Machine-learning estimates, not calculations

1. 4H-SiC, fluorine at a carbon site next to a nitrogen atom occupying a silicon site: estimated HSE06 (remark: shallow levels aren't counted) distance of the +2/+1 level below the conduction band 1.51 eV
2. wurtzite ZnO, one Al atom in place of a host Zn atom paired with a single Be interstitial at nearest-neighbour distance: estimated HSE06 (remark: shallow levels aren't counted) transition level below conduction band (+3/+1) 0.1 eV
3. monoclinic ZrO2 (space group P21/c), F-on-O substitution and a single As atom replacing O on neighbouring sites: estimated HSE06 (remark: shallow levels aren't counted) depth of the 0/-1 level below the CBM 0.03 eV
4. C (space group Fd-3m), S_C-Se_C pair: ML-HSE06 (remark: shallow levels aren't counted) +1/0 level below the conduction band minimum 2.47 eV
5. wurtzite GaN, Cu on the Ga sublattice next to Zn on the Ga sublattice: surrogate HSE06 (remark: shallow levels aren't counted) -2/-3 thermodynamic level below the CBM 0.8 eV
6. silicon, manganese atom at an interstitial site beside substitutional indium on the silicon sublattice: ML-HSE06 (remark: shallow levels aren't counted) +1/0 level below the conduction band minimum 0.3 eV
7. zinc-blende SiGe, nearest-neighbor pair of a Mn_i interstitial and a missing Ge atom, an ordered alloy: estimated HSE06 (remark: shallow levels aren't counted) distance of the +1/0 level below the conduction band 0.98 eV
8. cubic Y2O3 (space group Ia-3), P in place of one Y atom paired with Zn substituting for Y: ML-HSE06 (remark: shallow levels aren't counted) +1/-1 level below the conduction band minimum 1.71 eV
9. m-HfO2, Cu_i-O_i pair: ML-predicted HSE06 (remark: shallow levels aren't counted) distance of the -1/-3 level below the conduction band 0.44 eV
10. HfZrO4 (space group Pc), Li at a site normally held by Hf in the first coordination shell of Ti on the Hf sublattice, an ordered alloy: estimated HSE06 (remark: shallow levels aren't counted) E_C − ε(-1/-3) 3.96 eV
11. β-Si3N4, manganese atom at an interstitial site beside substitutional oxygen on the nitrogen sublattice: ML-estimated HSE06 (remark: shallow levels aren't counted) -1/-2 thermodynamic level below the CBM 1.07 eV
12. bixbyite In2O3, S on O's site next to Ti on In's site: ML-predicted HSE06 (remark: shallow levels aren't counted) +3/+1 level below the conduction band minimum 1.25 eV
13. zircon, ZrSiO4, substitutional Sr on the Zr site with substitutional Sb on the Zr site as its nearest neighbour: ML-estimated HSE06 (remark: shallow levels aren't counted) CBM-referenced depth of ε(+1/0) 5.63 eV
14. α-Al2O3, one H atom in an interstitial position paired with Te occupying one O site at nearest-neighbour distance: surrogate HSE06 (remark: shallow levels aren't counted) +5/+3 level below the conduction band minimum 7.88 eV